Surrogate-model predictions

Pd$_2$Si(10$\bar{1}$0)/HfRu(100) interface
functional: estimated r²SCAN+rVV10
work per unit area to separate the interface into two free surfaces: 4.47 J/m2

CoAl(110) on NiGe(011)
functional: estimated r²SCAN+rVV10
remark: this method has passed no lab check, and failed one on pairs that react
reversible work per unit area to separate the interface into two free surfaces: 2.65 J/m2

Ni(111) on Si-terminated RuSi(111)
functional: estimated r²SCAN+rVV10
remark: this method has passed no lab check, and failed one on pairs that react
reversible work per unit area to separate the interface into two free surfaces: 4.02 J/m2

Ca(111)/trigonal La$_2$O$_3$(0001) interface
functional: estimated r²SCAN+rVV10
remark: this method failed a lab check: work of separation
work per unit area to separate the interface into two free surfaces: 1.36 J/m2

I4/m Zr5Te4(100) on P4/mbm Hf3Ge2(100)
functional: estimated r²SCAN+rVV10
work per unit area to separate the interface into two free surfaces: 1.36 J/m2

Ti$_3$Al(20$\bar{2}$1)/FePt(001) interface
functional: estimated r²SCAN+rVV10
work per unit area to separate the interface into two free surfaces: 5.74 J/m2

Mo$_3$Ge(100)/Ta$_2$C(10$\bar{1}$0) interface
functional: estimated r²SCAN+rVV10
work per unit area to separate the interface into two free surfaces: 5.59 J/m2

MnPt(110)/rhombohedral Al$_2$O$_3$(0001) interface
functional: estimated r²SCAN+rVV10
remark: this method failed a lab check: work of separation
work per unit area to separate the interface into two free surfaces: 1.7 J/m2